| compound | symmetry | system | functional | remark | result |
|---|---|---|---|---|---|
| amorphous B0.6Si0.4O1.7 on GaN | - | - | ML-r2SCAN with hybrid band edges | a learned potential made the glass; this method failed a lab check | electron barrier 4.54 eV |
| Ba3Ta2O7 | I4/mmm | - | ML-r²SCAN | - | formation energy -3.08 eV per atom |
| PdAu2Sb2 | P21/m, No. 11 | - | ML-GGA-PBEsol | - | predicted band gap 0.00 eV |
| Al2O3–Lu2O3–TeO2 glass (39.7 mol% Al2O3, 32.8 mol% Lu2O3, 27.6 mol% TeO2) | - | - | ML-r²SCAN | a learned potential made the glass | static dielectric constant 12.3 |
| AlAs0.5625P0.4375/ZnSe on GaAs0.875Sb0.125(001) | - | - | ML-HSE06 + SOC | this method failed a lab check | electron barrier from the first layer into the second 0.07 eV |
| Zr3Se5 | P3m1, No. 156 | - | ML-HSE06 | - | predicted band gap 0.00 eV |
| La3InO6 | R-3, No. 148 | O vacancy defect | ML-HSE06 | further charges may be stable | transition level above valence band (+1/0) 3.36 eV |
| Ac3Mg2CoNi6 | P21/m, No. 11 | - | ML-r²SCAN | - | shear modulus 26.1 GPa |
| CdSe(000-1)–ZrW2 interface | - | - | ML-r²SCAN | - | interface energy 0.19 J/m² |
| SbB3Se6 | P-1, No. 2 | - | ML-r2SCANh | - | static dielectric constant 9.9 |
| Rb2GeF6 | P-3m1 | F vacancy | ML-r2SCAN with HSE06 band edges | further charges may be stable | transition level above valence band (0/-1) 6.30 eV |
| GaAs(110)–TiGe2 interface | - | - | ML-r²SCAN | - | interface energy 0.98 J/m² |
| Y21Fe3Mo8C24 | P6/mmm, No. 191 | - | ML-r²SCAN | - | predicted band gap 0.00 eV |
| 1L WS2 on a Tl(0001) electrode | - | - | ML-r2SCAN+rVV10 with HSE06 band edges | this method failed a lab check | electron barrier 0.28 eV |
| TaMnSi | Ima2, No. 46 | (211) surface | ML-r²SCAN | - | adsorption energy of H by r2SCAN -1.09 eV |
| Rh4ScNi | P4/mmm, No. 123 | (001) surface | ML-RPBE | - | adsorption energy of O by RPBE -0.07 eV |